Values estimated by a neural network for possibly hypothetical materials:

## orthorhombic Ag-Na-Al-Bi compound Ag₂NaAlBi₂ in Ibam
ML-r2SCAN+rVV10 results
bulk modulus B0: 45.4 GPa

## Ga in Im-3m, dilute S solute
ML-r²SCAN results
solution energy referenced to the solute's elemental chemical potential: 0.54 eV

## ThHf2SiO8 in P321
ML-r²SCAN results
bulk modulus B0: 195 GPa

## amorphous SiO₂/HfO₂ with a mixed-oxide dipole layer (50% Ti, 50% Li)
ML-r²SCAN results
remark: a learned potential made the glass; this method failed a lab check; the HfO2 is largely crystalline
change in threshold voltage: -0.623 V

## tetragonal Ba1 C1 Si3 Y1 in P4₂/mmc
ML-r2SCAN, quasi-harmonic to first order results
average linear CTE at 300 K (r2SCAN): 10.4 10⁻⁶/K

## tetragonal Ge2 O6 Ru1 in P4₂/mnm
ML-HSE06 results
estimated band-gap energy: 2.26 eV

## monolayer GaS/Pt₃Sn(111)
ML-r2SCAN+rVV10 with HSE06 band edges results
remark: this method failed a lab check
φBn: 1.18 eV

## (102)-oriented tetragonal Pt-Au-Zn-Al compound PtAuZnAl₃ surface in P4/nmm
ML-r²SCAN results
E_vac − EF: 4.44 eV

## tetragonal Ca1 Co8 Mn1 Os1 Si2 in P4/mmm
ML-r²SCAN results
plasma energy: 3.12 eV

## K3NpO4 in Fmmm
ML-r²SCAN results
ΔHf: -2.48 eV atom⁻¹

## monolayer Bi₂Te₃/CoSi₂(110)
ML-r2SCAN+rVV10 with HSE06 band edges results
remark: this method failed a lab check
φBn: -0.61 eV

## Au in Fm-3m, dilute As solute
ML-r²SCAN results
solution energy referenced to the solute's elemental chemical potential: 0.94 eV